These calculated values have been blurred a little, so none is exact

Crystal & Space group & Case & Theory & Remark & Result \\
\hline
monoclinic HfO2 & P21/c & Nb-on-Hf substitution immediately neighbouring the Y-on-Hf substitution & approximate HSE06 & - & ε(0/-1) above the valence band maximum 4.83 eV \\
monoclinic ZrO2 & P21/c & Si on the Zr site beside Al in place of one Zr atom & approximate HSE06 & the host may rearrange around Al_Zr–Si_Zr(+1) & E(+1/0) − E_VBM 0.46 eV \\
4H-SiC & P63mc & C_Si substitution paired with a C interstitial & approximate HSE06 & - & E_B (neutral) 3.72 eV \\
Hf0.5Zr0.5O2 in hafnia's polar orthorhombic form, with Hf and Zr in alternate (001) planes & - & complex of one O atom in an interstitial position and one Si atom in place of a host Hf atom at nearest-neighbour separation & approximate HSE06 & - & binding energy (positive if they attract) (between neutral defects) 1.1 eV \\
diamond (C) & - & interstitial C adjacent to As occupying one C site & approximate HSE06 & - & CBM-referenced depth of ε(+1/0) 3.47 eV \\
wurtzite GaN & P63mc & Ga vacancy beside a F_N substitution & approximate HSE06 & - & binding energy (positive if they attract) (F_N(+2) + v_Ga(-2) → F_N–v_Ga(0)) 3.5 eV \\
α-Al2O3 & - & nearest-neighbour pair of the O_i defect and one Cl atom in place of a host O atom & approximate HSE06 & - & depth of the +2/+1 level below the CBM 7.43 eV \\
zinc-blende GaAs & - & single Si atom replacing As in the first coordination shell of a single Si atom replacing As & approximate HSE06 & - & fixed-charge binding energy for Si_As(-1) + Si_As(-1) → Si_As–Si_As(-2) 0 eV \\
cubic Y2O3 & Ia-3 & Hf on Y's site next to a vacancy of O & approximate HSE06 & - & depth of the +3/+2 level below the CBM 2.52 eV \\
diamond cubic Si & - & empty Si lattice site directly beside the Te-on-Si substitution & approximate HSE06 & - & distance of the 0/-1 level below the conduction band 0.3 eV \\
2H-AlN & - & C_N-Zn_Al complex & approximate HSE06 & - & binding energy of the pair in charge state -2 -0.78 eV \\
zircon-type HfSiO4 & - & nearest-neighbour pair of substitutional Y on the Hf site and Al on the Si sublattice & approximate HSE06 & - & transition level for -1/-2 relative to the VBM 1.61 eV \\